# Predictions of a model fitted to DFT

We ran ML-r2SCAN+rVV10 on monoclinic K2MgZn2Se4 [C2/m, no. 12] and found that its shear modulus is 20.2 GPa.